Machine-learning estimates, not calculations

[ML-predicted HSE06] monoclinic HfO2, vacancy on the Hf sublattice as a nearest neighbour of the Al-on-Hf substitution (remark: shallow levels aren't counted): energy of the 0/-1 transition below the conduction band bottom = 4.46 eV
[surrogate HSE06] beta-Ga2O3 in C2/m, Zn occupying one Ga site and the I-on-O substitution side by side (remark: shallow levels aren't counted): thermodynamic charge transition level (+1/0) from the valence band = 1.18 eV
[surrogate HSE06] θ-Al2O3, Ba_Al-Sc_Al pair: energy released by the reaction Ba_Al(-1) + Sc_Al(0) → Ba_Al–Sc_Al(-1) = 0.12 eV
[ML-r2SCAN] SiGe in F-43m, mobile interstitial Fe with charge +3, ordered zinc-blende: migration barrier = 0.86 eV